Estimated by a model fitted to DFT

P6222 TaGe2(0001) on Pm-3m ScPd3(111) | estimated r²SCAN+rVV10 | ideal work of separation (W$_{sep}$): 3.5 J/m^2
cubic PdCu$_3$(110) on a hcp Er(10$\bar{1}$1) substrate | estimated r²SCAN+rVV10 | ideal work of separation (W$_{sep}$): 3.7 J/m^2
orthorhombic SrCO$_3$(001) on a 1:2 ordered perovskite Ba$_3$MgNb$_2$O$_9$(0001) substrate | estimated r²SCAN+rVV10 | ideal work of separation (W$_{sep}$): 1.6 J/m^2
orthorhombic Cs$_2$Se$_3$(110) on a rhombohedral Ba$_2$PCl(0001) substrate | estimated r²SCAN+rVV10 | ideal work of separation (W$_{sep}$): 0.4 J/m^2
cubic NbC(100) on a hexagonal YCu$_5$(0001) substrate | estimated r²SCAN+rVV10 | ideal work of separation (W$_{sep}$): 2.5 J/m^2
cubic TmMg(110) on a monoclinic CuAl(10$\bar{1}$) substrate | estimated r²SCAN+rVV10 | ideal work of separation (W$_{sep}$): 2.7 J/m^2
cubic LaPb$_3$(110) on a bcc Nb(110) substrate | estimated r²SCAN+rVV10 | ideal work of separation (W$_{sep}$): 2.2 J/m^2
rock-salt MgO(100) on a loellingite FeAs$_2$(010) substrate | estimated r²SCAN+rVV10 | ideal work of separation (W$_{sep}$): 0.5 J/m^2
4H SiC(0001)B on a hexagonal WS$_2$(0001) substrate | estimated r²SCAN+rVV10 | ideal work of separation (W$_{sep}$): 0.6 J/m^2
cubic YPd$_3$(111) on a cubic Nb$_3$Ge(110) substrate | estimated r²SCAN+rVV10 | ideal work of separation (W$_{sep}$): 3.4 J/m^2
TiN(001) in contact with B-ended W$_2$B(001) | estimated r²SCAN+rVV10 (remark: this method has passed no lab check, and failed one on pairs that react) | separation work: 2.2 J/m^2
spinel MgIn$_2$S$_4$(100) on a rhombohedral NaTmS$_2$(10$\bar{1}$4) substrate | estimated r²SCAN+rVV10 | ideal work of separation (W$_{sep}$): 0.6 J/m^2